Calculated results with some random noise added

We ran approximate HSE06 on the Si_Hf-Ta_Hf pair in HfO2 in Pca21 (remark: some electrons of Si_Hf–Ta_Hf(-4) may be the host's own; the host may rearrange around Si_Hf–Ta_Hf(-4)) and found that its ε(-2/-4) referenced to the valence band edge is 5.25 eV.
We ran approximate HSE06 on the nearest-neighbour pair of B on the C sublattice and the V_Si defect in 4H-SiC (remark: B_C–v_Si(-2) can rearrange into a lower defect; B_C–v_Si can rearrange into a lower defect; v_Si can rearrange into a lower defect) and found that its binding energy of the complex formed via B_C(-1) + v_Si(-1) → B_C–v_Si(-2) is 0.1 eV.
When H at an interstitial site in the first coordination shell of N at a site normally held by O in alpha-Al2O3 in R-3c is calculated with approximate HSE06, the binding energy (positive if they attract) (N_O(-1) + H_i(-1) → N_O–H_i(-2)) is -0.43 eV.
We ran approximate HSE06 on N substituting for O with a single Y atom replacing Hf as its nearest neighbour in HfZrO4 in Pc (an ordered alloy) (remark: the host may rearrange around N_O–Y_Hf(+4); N_O–Y_Hf(+4) may not be converged) and found that its transition level above valence band (+4/+3) is 0.98 eV.